rhombohedral Y2CuSe [R-3m, rhombohedral] by ML-r2SCAN+rVV10 → Drude plasma energy ħΩ_p 3.06 eV
orthorhombic Sr3Bi2Ga [Immm, orthorhombic] by ML-r2SCAN+rVV10 → Drude plasma energy ħΩ_p 2.70 eV
trigonal Zr7In3Co6Ni2Sn2 [P-3m1, trigonal] by ML-r2SCAN, from the Fermi surface → mean plasma frequency 1.76 eV
Ta12Nb6V25In2 [P1] by ML-r²SCAN → Drude plasma energy ħΩ_p 1.98 eV